Surrogate-model predictions

* SiO2 (001) [P41212] with a FeRh (110) [Pm-3m] overlayer: ML-r²SCAN+rVV10 (remark: this method failed a lab check: work of separation) work of separation (WoS) 2.2 J/m2
* Pa (101) [I4/mmm] with a Pt2Si (101) [I4/mmm] overlayer: ML-r²SCAN+rVV10 work of separation (WoS) 4.14 J/m2
* CuAl (001) [C2/m] with a Nb6C5 (11-1) [C2/m] overlayer: ML-r²SCAN+rVV10 work of separation (WoS) 3.32 J/m2
* YbHg (110) [Pm-3m] with an Y4C5 (010) [Pbam] overlayer: ML-r²SCAN+rVV10 work of separation (WoS) 2.1 J/m2
* SrHg (100) [Pm-3m] with a Gd2BiO2 (001) [I4/mmm] overlayer: ML-r²SCAN+rVV10 work of separation (WoS) 2.55 J/m2
* DyH2 (110) [Fm-3m] with an YNi2 (110) [Fd-3m] overlayer: ML-r²SCAN+rVV10 work of separation (WoS) 2.39 J/m2
* P-6m2 ZrTe(10-10) on I41/amd YSi2(001): ML-r²SCAN+rVV10 work of separation (WoS) 0.96 J/m2
* Y2C3 (100) [I-43d] with a MoN (10-10) [P63mc] overlayer: ML-r²SCAN+rVV10 work of separation (WoS) 2.37 J/m2
* Ca3WO6 (10-1) [P21/c] with a Co2MnGa (110) [Fm-3m] overlayer: ML-r²SCAN+rVV10 (remark: this method failed a lab check: work of separation) work of separation (WoS) 1.79 J/m2
* Co2Si (101) [Pnma] with a Lu (0001) [P63/mmc] overlayer: ML-r²SCAN+rVV10 work of separation (WoS) 4.3 J/m2
* Pm-3m LaCd(110) on P4/nmm PbClF(001): ML-r²SCAN+rVV10 (remark: this method failed a lab check: work of separation) work of separation (WoS) 1.06 J/m2
* CsAgO (110) [I4/m] with a GeO2 (110) [P42/mnm] overlayer: ML-r²SCAN+rVV10 work of separation (WoS) 0.59 J/m2
* Sr2NI (10-14) [R-3m] with a Sr2NBr (10-14) [R-3m] overlayer: ML-r²SCAN+rVV10 work of separation (WoS) 1.05 J/m2
* Ti4O5 (001) [I4/m] with a Fe (110) [Im-3m] overlayer: ML-r²SCAN+rVV10 work of separation (WoS) 3.35 J/m2
* P6/mmm NbAu2(10-10) on P4/mmm FePd(101): ML-r²SCAN+rVV10 work of separation (WoS) 4.51 J/m2
* P63/mcm Zr5Al3C(10-11) on Fm-3m Ca(111): ML-r²SCAN+rVV10 work of separation (WoS) 1.83 J/m2